Estimated by a model fitted to DFT

According to ML-HSE, a Li–Mo defect pair (LiGa–MoGa) in β-Ga$_2$O$_3$ (#12) (remark: shallow levels aren't counted) has a (+1/+2) level relative to the valence band maximum of 0.79 eV. According to ML-HSE, an Ag–Se defect pair (AgZr–SeO) in monoclinic ZrO$_2$ (remark: shallow levels aren't counted) has a (−3/−1) level relative to the valence band maximum of 2.56 eV. According to surrogate HSE, Ge on La's site next to W on La's site in hexagonal La2O3 (P-3m1) (remark: shallow levels aren't counted) has a (0/+2) level relative to the valence band maximum of 3.26 eV. At the estimated HSE level, a F–Mn defect pair (FAs–MnGa) in GaAs (remark: shallow levels aren't counted) shows a (0/+1) level relative to the valence band maximum of 0.96 eV. According to ML-estimated HSE, a C–vacancy defect pair (CLa–VO) in rhombohedral LaAlO$_3$ (#167) (remark: shallow levels aren't counted) has a (−5/−4) level relative to the valence band maximum of 5.13 eV. According to surrogate HSE, an interstitial Be atom next to an interstitial vanadium atom in MgO (remark: shallow levels aren't counted) has a (0/+1) level relative to the valence band maximum of 5.69 eV. According to surrogate HSE, a Lu–Cu defect pair (Lu$_{\mathrm{Be}}$–Cu$_{\mathrm{i}}$) in wurtzite BeO (#186) (remark: shallow levels aren't counted) has a (−2/−1) level relative to the valence band maximum of 8.87 eV. At the ML-predicted HSE level, a Cr–H defect pair (Cr$_{\mathrm{i}}$–H$_{\mathrm{i}}$) in ZnO (remark: shallow levels aren't counted) shows a (+1/+2) level relative to the valence band maximum of 1.65 eV. According to surrogate HSE, a Ta–Y defect pair (TaSi–YSi) in beta-Si$_3$N$_4$ (remark: shallow levels aren't counted) has a (−1/0) level relative to the valence band maximum of 4.3 eV. At the surrogate HSE level, P on N's site next to interstitial Ni in wurtzite AlN (P63mc) (remark: shallow levels aren't counted) shows a (+1/+2) level relative to the valence band maximum of 1.41 eV. At the ML-HSE level, a Ti–Hf defect pair (Ti$_{\mathrm{Hf}}$–Hf$_{\mathrm{i}}$) in baddeleyite-type HfO$_2$ (remark: shallow levels aren't counted) shows a (+2/+3) level relative to the valence band maximum of 3.13 eV. At the surrogate HSE level, a N–Cr defect pair (N$_{\mathrm{O}}$–Cr$_{\mathrm{i}}$) in alpha-Al$_2$O$_3$ (#167) (remark: shallow levels aren't counted) shows a (+2/+3) level relative to the valence band maximum of 0.87 eV. At the ML-HSE level, a Hf–W defect pair (HfGa–WGa) in InGaZnO$_4$ (#10) (atomically ordered alloy) (remark: shallow levels aren't counted) shows a (+3/+4) level relative to the valence band maximum of 1.78 eV. At the ML-predicted HSE level, B on C's site next to Ga on C's site in C (Fd-3m) (remark: shallow levels aren't counted) shows a (−1/0) level relative to the valence band maximum of 2.08 eV. According to ML-estimated HSE, a Cl–Co defect pair (Cl$_{\mathrm{i}}$–Co$_{\mathrm{i}}$) in Si (remark: shallow levels aren't counted) has a (0/+1) level relative to the valence band maximum of 0.67 eV. According to estimated HSE, a N–Sn defect pair (NO–SnSr) in tetragonal SrTiO$_3$ (#140) (remark: shallow levels aren't counted) has a (+1/+4) level relative to the valence band maximum of 1.57 eV.